Learned estimates of DFT results for possibly hypothetical materials (not first-principles results).

ML-DFT-HSE06 run on tetragonal BCrSnO6 in P42nm, tetragonal, (100) surface, from the bulk band edges finished: E_vac − E_VBM = 8.30 eV